{"formula": "SnSr2S4", "sg": "#40", "case": "N(S) defect", "xc": "ML-HSE06", "remark": "further charges may be stable", "acceptor ionization energy (1-/0) [eV]": 1.4}
{"formula": "(100) CaSr2BN3 surface", "sg": "#123", "xc": "ML-r2SCAN", "surface formation energy [J m-2]": 0.8}
{"formula": "C34H28CaN2Te8Rh2", "sg": "#5", "xc": "ML-r²SCAN+rVV10", "me* [m_0]": 3}
{"formula": "VAg3S4", "sg": "#31", "xc": "ML-r²SCAN+rVV10", "B0 [GPa]": 57}
{"formula": "Ni9Co4Zr4Ge3", "sg": "#136", "xc": "ML-PBEsol", "B0 [GPa]": 202}
{"formula": "C5H6O7U", "sg": "#4", "xc": "ML-HSE06", "static relative permittivity": 5.0}
{"formula": "glassy Hf-Ta-Al-O (cation ratio Hf:Ta:Al = 63:29:8)", "xc": "ML-r²SCAN with HSE06's shift", "remark": "a learned potential made the glass; this method failed a lab check", "predicted band gap energy by the Tauc method [eV]": 5.0}
{"formula": "R-3c In5Cl9(10-11) on P63mc CdSe(11-20)", "xc": "ML-r²SCAN+rVV10", "remark": "this method failed a lab check", "work of separation [J m-2]": 0.3}
{"formula": "stack with a mixed oxide of samarium (50%) and tellurium (50%) between amorphous SiO2 and amorphous HfO2", "xc": "ML-r2SCAN", "remark": "a learned potential made the glass; this method failed a lab check; the HfO2 is largely crystalline", "threshold-voltage change (ΔVTH) [V]": -0.53}
{"formula": "AgMg(110) on ThO2(110) (fluorite structure)", "xc": "ML-r²SCAN+rVV10", "remark": "this method failed a lab check", "work of separation [J m-2]": 1.1}
{"formula": "InTm2Li3Se6", "sg": "#12", "case": "Tb(Li) defect", "xc": "ML-HSE06", "remark": "further charges may be stable; 4f levels left out", "(0/1+) charge transition level above the VBM [eV]": 2.0}
{"formula": "calcium pyrotantalate", "sg": "#12", "case": "La(Ca) defect, at the defect's most favorable μ limit", "xc": "ML-r²SCAN with HSE06 band edges", "remark": "further charges may be stable", "midgap formation energy [eV]": -0.9}
{"formula": "MnLaC2", "sg": "#9", "xc": "ML-r2SCAN", "predicted energy band gap [eV]": 0.0}
{"formula": "Y8Si4NiPt3", "sg": "#160", "xc": "ML-PBEsol", "formation enthalpy [eV per atom]": -0.9}
{"formula": "crystalline NbTiN2 in contact with a-Al2O3, interfacial oxygen 7 nm⁻²", "xc": "ML-r2SCAN", "remark": "a learned potential made the glass; this method failed a lab check", "effective work function [eV]": 5.9}
{"formula": "CuZn(110)/MoSi-terminated A15-structured Mo3Si(001) interface", "xc": "ML-r²SCAN+rVV10", "remark": "this method failed a lab check", "work of separation [J m-2]": 3.2}